{"formula": "cubic PrMg(100)/trigonal IrGe₄(0001)", "xc": "ML-r2SCAN+rVV10", "remark": "this method failed a lab check", "work of separation [J/m²]": 3.12}
{"formula": "P63/mcm Hf5Al3N(10-10) on Fm-3m ScN(100)", "xc": "ML-r2SCAN+rVV10", "remark": "this method failed a lab check", "work of separation [J/m²]": 1.97}
{"formula": "cubic LuPd(100)/cubic LiAlGe(110)", "xc": "ML-r2SCAN+rVV10", "remark": "this method failed a lab check", "work of separation [J/m²]": 2.28}
{"formula": "orthorhombic SrSn(010)/monoclinic InTaO₄(010)", "xc": "ML-r2SCAN+rVV10", "remark": "this method failed a lab check", "work of separation [J/m²]": 1.31}
{"formula": "Pm-3m MgPd(100) on Fd-3m ZrW2(110)", "xc": "ML-r2SCAN+rVV10", "remark": "this method failed a lab check", "work of separation [J/m²]": 4.56}
{"formula": "hexagonal CdBr₂(0001) [4H polytype]/trigonal SiO₂(10-10), coincidence cell 2", "xc": "ML-r2SCAN+rVV10", "remark": "this method failed a lab check", "work of separation [J/m²]": 0.39}
{"formula": "tetragonal ZnP₂(001)/hexagonal NbN(10-10)", "xc": "ML-r2SCAN+rVV10", "remark": "this method failed a lab check", "work of separation [J/m²]": 0.94}
{"formula": "hexagonal Ti₂AlC(0001)/hexagonal Li₃P(0001)", "xc": "ML-r2SCAN+rVV10", "remark": "this method failed a lab check", "work of separation [J/m²]": 1.60}
{"formula": "Cmcm Hf3AlN(001) on F-43m NbRuSb(110)", "xc": "ML-r2SCAN+rVV10", "remark": "this method failed a lab check", "work of separation [J/m²]": 3.23}
{"formula": "monoclinic NbTe₂(20-1)/cubic MgAl₂O₄(111)", "xc": "ML-r2SCAN+rVV10", "remark": "this method failed a lab check", "work of separation [J/m²]": 0.91}
{"formula": "rhombohedral Bi₂Te₃(0001)/monoclinic ZrMo₂O₈(20-1)", "xc": "ML-r2SCAN+rVV10", "remark": "this method failed a lab check", "work of separation [J/m²]": 0.24}
{"formula": "C2/c Pd5B2(201) on Pm-3m BaSnO3(110)", "xc": "ML-r2SCAN+rVV10", "remark": "this method failed a lab check", "work of separation [J/m²]": 1.90}